monoclinic NaH$_{3}$As$_{2}$O$_{7}$ (space group C2/m), at T = 300 K by ML-r2SCAN → isotope-pure lattice thermal conductivity (LTC) 2.5 W m⁻¹ K⁻¹
monoclinic TiCoAsO$_{6}$ (space group C2/c) by ML-r2SCAN+U → m$_{e}$* 5 m0
amorphous Mg42Si37Ta21 oxide by ML-HSE06 (remark: a learned potential made the glass) → predicted E$_{g}$ including tail states 5.2 eV
(102) orthorhombic HfCuKSe$_{3}$ surface (space group Pnma) by ML-r2SCAN+rVV10 → specific surface energy 0.5 J m⁻²
(30$\bar{3}$1) hexagonal AlY$_{4}$C$_{2}$ surface (space group P6$_{3}$/mmc) by ML-r2SCAN → WF 2.9 eV
1L PbI$_{2}$/CoSi$_{2}$(110) by ML-r2SCAN+rVV10 → work of separation without relaxation 0.2 J m⁻²
trigonal IrSrSiO$_{6}$ (space group P312), interstitial hydrogen atom by ML-DD-RSH-CAM (remark: further charges may be stable) → ε(+/0) − E$_{v}$ 2.1 eV
melt-quenched amorphous P$_{0.31}$Sn$_{0.3}$In$_{0.27}$Ga$_{0.12}$O$_{1.96}$ by ML-r2SCAN+rVV10 (remark: a learned potential made the glass) → mass per unit volume 5.1 g/cm³
tetragonal Zn$_{5}$B$_{2}$Se$_{8}$ (space group I$\bar{4}$m2) by ML-r2SCAN → hole effective mass m$_{p}$* 0.9 m0
orthorhombic Rh$_{2}$MnO$_{4}$ (space group Imma) by ML-r2SCAN+U → elastic shear modulus 51 GPa
Ba2ZnHg2SeO8 (space group Cmcm) by ML-QSGW → predicted E$_{gap}$ 3.6 eV
Y$_{2}$O$_{3}$(110) (bixbyite type)/CoAl(110) interface by ML-r2SCAN+rVV10 with HSE06 band edges → E$_{c}$ − E$_{F}$ at the interface 2.3 eV
CaGa4O7 (space group C2/c), Ca migration by the vacancy mechanism, charge: 2, path: the easiest by ML-HSE06 on a learned potential's paths → diffusion barrier 3.4 eV
cubic Al$_{2}$Ga$_{3}$La$_{3}$O$_{12}$ (space group Ia$\bar{3}$d) by ML-r2SCAN → elastic shear modulus 83 GPa
orthorhombic Cu$_{8}$Zn$_{4}$La$_{2}$CaLi (space group Imm2) by ML-r2SCAN → predicted E$_{gap}$ 0.0 eV
orthorhombic Al$_{5}$Ru$_{2}$Ba (space group Immm) by ML-r2SCAN → plasma frequency ω$_{p}$ 4.0 eV
monoclinic WNb$_{35}$N$_{18}$ (space group Cm) by ML-r2SCAN → predicted E$_{gap}$ 0.0 eV
amorphous Si58La35Y7 oxynitride with 19% N by ML-r2SCAN with HSE06's shift (remark: a learned potential made the glass; this method failed a lab check) → predicted Tauc gap 4.9 eV
La6Ta3CoTe6Br28 (space group P21/m) by ML-r2SCAN+rVV10 → predicted E$_{gap}$ 0.7 eV
monoclinic Sn$_{2}$NpNa$_{3}$S$_{6}$ (space group C2/m) by ML-r2SCAN+rVV10 → ΔH$_{f}$ -1.2 eV per atom
KTaO3/NaSbO3 on LaInO3(001) by an ML model of a dielectric-dependent hybrid + spin-orbit coupling (remark: this method failed a lab check) → VBO (KTaO$_{3}$ − NaSbO$_{3}$) 0.3 eV
NbAlB (space group P63/mmc), (10-13) surface by ML-r2SCAN → WF 4.2 eV
(105) orthorhombic NbTi$_{2}$C$_{2}$N surface (space group Immm) by ML-r2SCAN → WF 3.3 eV
amorphous Zr57B37Mo6 by ML-r2SCAN (remark: a learned potential made the glass; the modulus is about 15% above a fully relaxed glass's) → Young's modulus (Y) 134 GPa
monoclinic SnTi$_{2}$ScSe$_{7}$ (space group C2/m) by ML-r2SCAN+D4 → bulk modulus B$_{0}$ 34 GPa
MgZn26O27 (space group F-43m) by ML-r2SCAN → r2SCAN high-frequency relative permittivity 4.3
Ge/Sn0.71875Ge0.28125 on GaAs(001) by ML-HSE06 + spin-orbit coupling (remark: this method failed a lab check) → CBO (Sn$_{0.71875}$Ge$_{0.28125}$ − Ge) -0.2 eV
monoclinic CdZn$_{4}$CaBr$_{12}$ (space group Cc) by ML-r2SCAN → r2SCAN high-frequency relative permittivity 3.3
Pd(100) [Fm$\bar{3}$m] on FeAs$_{2}$(101) [Pnnm] by ML-r2SCAN+rVV10 with HSE06 band edges (remark: this method failed a lab check) → E$_{c}$ − E$_{F}$ at the interface 0.7 eV
rhombohedral Pd$_{3}$Cd$_{2}$O$_{8}$ (space group R$\bar{3}$) by ML-r2SCAN → high-frequency relative permittivity 7.7
KNaAgI3 (space group P21/m) by ML-r2SCAN+rVV10 → predicted E$_{gap}$ 2.9 eV
(021) monoclinic AgSbS$_{16}$F$_{6}$ surface (space group C2/c) by ML-r2SCAN+rVV10 → ionization potential 6.2 eV